Surrogate-model predictions

{"compound": "Pm-3n Mo3Si(111) on Pm-3n V3Sb(111)", "method": "ML-estimated r2SCAN+rVV10", "work of separation [J/m²]": 5.41}
{"compound": "ScNi₂(110) deposited on Pt₂Ge₃(100)", "method": "ML-estimated r2SCAN+rVV10", "work of separation [J/m²]": 3.78}
{"compound": "TiAl(101) deposited on Pt(111)", "method": "ML-estimated r2SCAN+rVV10", "work of separation [J/m²]": 5.94}
{"compound": "Pm-3m TmIn3(110) on Fm-3m HgPo(110)", "method": "ML-estimated r2SCAN+rVV10", "work of separation [J/m²]": 1.82}
{"compound": "Ag(110) deposited on Sr₂NI(0001)", "method": "ML-estimated r2SCAN+rVV10", "remark": "this method failed a lab check: work of separation", "work of separation [J/m²]": 0.36}
{"compound": "R-3m BaTiF6(01-12) on Fm-3m KI(100)", "method": "ML-estimated r2SCAN+rVV10", "work of separation [J/m²]": 0.29}
{"compound": "Pt₃Si(110) deposited on LuNbO₄(110)", "method": "ML-estimated r2SCAN+rVV10", "remark": "this method failed a lab check: work of separation", "work of separation [J/m²]": 1.38}
{"compound": "Sr₂Ta₂O₇(010) deposited on LaTaO₄(001)", "method": "ML-estimated r2SCAN+rVV10", "work of separation [J/m²]": 1.45}
{"compound": "Ti₂N(111) (anti-rutile type) covered by Al(001)", "method": "ML-estimated r2SCAN+rVV10", "remark": "this method has passed no lab check, and failed one on pairs that react", "work of separation [J/m²]": 2.83}
{"compound": "LiGaO₂(010) (β-NaFeO2 type) covered by Ce(111)", "method": "ML-estimated r2SCAN+rVV10", "remark": "this method failed a lab check: a work of adhesion's change between two substrates", "work of separation [J/m²]": 2.24}
{"compound": "MgB₂(101̄1) deposited on Hf(0001)", "method": "ML-estimated r2SCAN+rVV10", "work of separation [J/m²]": 3.85}
{"compound": "HfSi₂(010) deposited on PtGe₂(010)", "method": "ML-estimated r2SCAN+rVV10", "work of separation [J/m²]": 2.75}
{"compound": "CoSi(110) deposited on AuBr(001)", "method": "ML-estimated r2SCAN+rVV10", "remark": "this method failed a lab check: work of separation", "work of separation [J/m²]": 0.37}
{"compound": "BaCl₂(100) deposited on LiI(100)", "method": "ML-estimated r2SCAN+rVV10", "work of separation [J/m²]": 0.33}
{"compound": "NbGe₂(0001) deposited on Li(110)", "method": "ML-estimated r2SCAN+rVV10", "work of separation [J/m²]": 1.91}
{"compound": "CoSi(100) deposited on ZnCl₂(010)", "method": "ML-estimated r2SCAN+rVV10", "remark": "this method failed a lab check: work of separation", "work of separation [J/m²]": 0.99}